trigonal RbAl(SO4)2 (rubidium aluminium sulfate) (P-3m1) / ML-DFT (r2SCAN) / slope of Eg versus pressure 121 meV/GPa
tetragonal magnesium indium chromium chloride MgIn2CrCl6 (I4/mmm) / ML-r²SCAN+U / slope of Eg versus pressure -90 meV/GPa
MgV4S8 (P21) / ML-DFT (r2SCAN) / slope of Eg versus pressure -19 meV/GPa
Na2CuSnBS4 (P1) / ML-DFT (r2SCAN) / slope of Eg versus pressure -50 meV/GPa
La2YAg15Cl24 (R3c) / ML-DFT (r2SCAN) / slope of Eg versus pressure 19 meV/GPa
trigonal Ba3SrAs2O9 (P-3m1) / ML-DFT (r2SCAN) / slope of Eg versus pressure 60 meV/GPa
monoclinic LaAgSeS (P2_1) / ML-DFT (r2SCAN) / slope of Eg versus pressure -16 meV/GPa
monoclinic silver platinum fluoride Ag3PtF7 (Cm) / ML-DFT (r2SCAN) / slope of Eg versus pressure -15 meV/GPa
triclinic strontium erbium scandium oxide Sr6Er3ScO12 (P1) / ML-r²SCAN+U (remark: 4f levels left out) / slope of Eg versus pressure 23 meV/GPa
rhombohedral CaTiO3 (calcium titanium oxide) (R3c) / ML-DFT (r2SCAN) / slope of Eg versus pressure 7 meV/GPa
orthorhombic Sr2YCu2CoO7 (Ima2) / ML-r²SCAN+U / slope of Eg versus pressure -2 meV/GPa
monoclinic GeO (germanium(II) oxide) (P2_1/m) / ML-r²SCAN+rVV10 / slope of Eg versus pressure -203 meV/GPa
triclinic C3H14FGe2TlN2O7 (P-1) / ML-r²SCAN+rVV10 / slope of Eg versus pressure 21 meV/GPa
BaAgCuSe2 (Cmme) / ML-r²SCAN+rVV10 / slope of Eg versus pressure -61 meV/GPa
monoclinic YCr2IO9 (C2/c) / ML-DFT (r2SCAN) / slope of Eg versus pressure -2 meV/GPa
monoclinic RaGa2Ge2O8 (P2_1/c) / ML-DFT (r2SCAN) / slope of Eg versus pressure 44 meV/GPa
Cs7RbY8Ge8S32 (P21/c) / ML-r²SCAN+rVV10 / slope of Eg versus pressure -13 meV/GPa
triclinic barium iron technetium fluoride BaFeTc2F12 (P-1) / ML-r²SCAN+U / slope of Eg versus pressure -10 meV/GPa
Li2Cu10N3F13 (Pc) / ML-DFT (r2SCAN) / slope of Eg versus pressure -6 meV/GPa
cubic Ra2BSbO6 (Fm-3m) / ML-DFT (r2SCAN) / slope of Eg versus pressure 80 meV/GPa
Ba3BeO4 (Cmmm) / ML-DFT (r2SCAN) / slope of Eg versus pressure -14 meV/GPa
orthorhombic mercury phosphide HgP2 (Pna2_1) / ML-DFT (r2SCAN) / slope of Eg versus pressure 29 meV/GPa
MnBr2F6 (C2/c) / ML-r²SCAN+U / slope of Eg versus pressure -10 meV/GPa
orthorhombic barium silver hafnium selenide BaAg2HfSe4 (I222) / ML-r²SCAN+rVV10 / slope of Eg versus pressure -103 meV/GPa